# Values estimated by a neural network (not calculations)

Crystal & Space group & Functional & Result \\
\hline
Cs3S6ScY2 & #12 & ML-hybrid DFT (HSE06) & predicted smallest valence-to-conduction band separation at the same k-point 3.4 eV \\
As2Sc4SeSn & #10 & ML-DFT (r2SCAN) & imaginary part of the dielectric constant due to interband transitions at 0.75 eV 19 \\
C14I9Cu2N5S2 & P21 & ML-r2SCAN + spin-orbit coupling & CB spin splitting 1 meV \\
CsCu3Se2 & C2/m & ML-r2SCAN shifted to the HSE06 gap & direct-transition absorption onset at α = 1 × 10⁴ cm⁻¹ 1.4 eV \\